Approximate values from a learned model for materials that may not exist (not first-principles results):

ML-DFT-r2SCAN run on RbCo3Cr2O8(OH)6 (space group R-3m) finished: birefringence magnitude = 0.153
ML-DFT-r2SCAN run on VOs3 (space group #139) finished: density of states at the Fermi level = 0.84 per eV per atom
ML-r²SCAN and r²SCAN+rVV10 run on Zn8Te2Se3S5 (space group #111) finished: refractive index n = 2.56
ML-r²SCAN+rVV10 run on AlSb(110) covered by Lu(10-11) finished: shortest distance across the interface = 2.84 angstrom